Within ML-r2SCAN+rVV10 with HSE06 band edges, I4/mmm Ba2PbO4(112) on F-43m InAs(110) is found to have a valence offset (film less substrate) of -1.96 eV.
P42/nmc ZrO2(101) on P41212 TeO2(110) was studied in ML-r2SCAN+rVV10 with HSE06 band edges, where its valence offset (film less substrate) equals -1.20 eV.